Estimated by a model fitted to DFT

compound	system	method	remark	result
corundum (Al2O3)	sulfur on the oxygen site paired with a missing oxygen atom	surrogate HSE06	shallow levels aren't counted	ε(-1/-2) referenced to the valence band edge 7.68 eV
polar orthorhombic HfO2	one H atom in an interstitial position as a nearest neighbour of one S atom in place of a host O atom	ML-predicted HSE06	shallow levels aren't counted	position of the +3/+1 level above the VBM 1.83 eV
hafnon, HfSiO4	In_Si-C_i pair	surrogate HSE06	shallow levels aren't counted	thermodynamic charge transition level (+1/0) from the valence band 3.43 eV
α-quartz SiO2	Cu atom at an interstitial site beside Ge replacing a Si atom	ML-estimated HSE06	shallow levels aren't counted	energy of the +2/+1 transition above the valence band top 1.32 eV